Machine-learning estimates, not calculations

formula	case	theory	complex binding energy ((Be_Si–Hf_Si) (q = 0) from Be_Si (q = 0) + Hf_Si (q = 0), positive = bound) [eV]
4H-silicon carbide	Be–Hf complex (Be_Si–Hf_Si)	ML-DFT-HSE06	0.35